Approximate values from a learned model for real and hypothetical materials

Crystal, Space group, Case, Functional, Remark, Result
Te4 Tl3 U1 (0 0 1) surface, "P2/c, #13", from the bulk band edges, ML-HSE06, -, ionization potential (IP) 4.77 eV
two-layer NbTe2I2, -, -, ML-r2SCAN+rVV10, this method failed a lab check, reversible work of separation per unit interface area 0.238 J/m²
C1 Cr2 Ta1, "Cmcm, #63", -, "an ML model of the bands' velocities (r2SCAN, with PBEsol's spin-orbit correction)", -, ħω_p (r²SCAN) 3.24 eV
Ga1 In1 O3, "P6_3/mmc, #194", -, ML-r2SCAN+U, -, average linear thermal expansion coefficient at 300 K 6.0 ×10⁻⁶ K⁻¹
Si0.28125Ge0.65625Sn0.0625/Ge on Si(110), -, -, ML-HSE06 with spin–orbit coupling, this method failed a lab check, CBM of Ge relative to Si0.28125Ge0.65625Sn0.0625 0.17 eV
Bi1 Se3 Y1 (1 0 -2) surface, "P2_1/m, #11", from the bulk band edges, ML-r2SCAN+rVV10, -, ionization potential (IP) 5.85 eV
Cd1 Gd2 Se4, "Fd-3m, #227", -, ML-r2SCAN+rVV10, -, mean κ_lat at 300 K with no phonon–isotope scattering (r2SCAN phonon BTE) 3.17 W/mK
H6 Mg2 Zr1, "Immm, #71", -, ML-r2SCAN+rVV10, -, bulk modulus 79 GPa
R-3c Cr2O3(0001) on R-3m Sr3P2O8(01-12), -, -, ML-r2SCAN+rVV10 with HSE06 band edges, -, VBM of Cr2O3 relative to Sr3P2O8 1.39 eV
Mg3 Pt1 S4 Se2, "P-3m1, #164", -, ML-r2SCAN+rVV10, -, plasma frequency ωp 2.55 eV
Hf2 Hg1 Li2 N4, "P-42m, #111", -, ML-DD-RSH-CAM with spin-orbit coupling, -, predicted band gap 2.44 eV
As1 Bi1 Ge1 O6, "P312, #149", -, ML-r2SCAN+U, -, formation enthalpy -1.64 eV per atom
β-AlGaO3/β-In0.5Ga1.5O3 on β-AlIn0.25Ga0.75O3(001), -, -, an ML model of a dielectric-dependent hybrid with spin–orbit coupling, this method failed a lab check, CBM of β-In0.5Ga1.5O3 relative to β-AlGaO3 -1.28 eV
LiMg2TiZn2F12, P312, -, ML-r²SCAN, -, electron effective mass m* 26.9 m_0
Co1 Mg2 Ni7 Sc6, "P4/mmm, #123", -, ML-r²SCAN, -, shear modulus G 48.5 GPa
single-layer SnSe supported on Pd(111), -, -, ML-r2SCAN+rVV10 with HSE06 band edges, this method failed a lab check, ΦBn 0.71 eV
KCuBr3, P21/c, -, ML-HSE06, -, predicted band gap 1.99 eV
Al5 Na1 O9 Sn1, "P2_1/c, #14", Rh_Sn center, ML-r2SCAN with HSE06 band edges, further charges may be stable, acceptor ionization energy (0/-1) 3.30 eV
As1 Bi1 Mg2 Na2 (1 0 0) surface, "P4mm, #99", from the bulk band edges, ML-r2SCAN+rVV10, -, ionization potential (IP) 3.71 eV
GaAs/Hg0.375Zn0.625S on GaAs(001), -, -, ML-HSE06 with spin–orbit coupling, this method failed a lab check, VBM of GaAs relative to Hg0.375Zn0.625S 1.02 eV
amorphous Al57La24Ti19 oxide, -, -, ML-r2SCAN+rVV10, a learned potential made the glass, E_form -3.40 eV per atom
non-crystalline Y2O3-doped SiO2 (3.6 mol% Y2O3), -, -, ML-HSE06, a learned potential made the glass, predicted Eg (with band tails) 6.26 eV
Sc(0001) on ZrO2(−111) (baddeleyite structure), -, -, ML-r2SCAN+rVV10 with HSE06 band edges, -, ΦBn 0.86 eV
Au9 Ga2 Sr3, "Immm, #71", -, ML-r²SCAN, -, predicted band gap 0.00 eV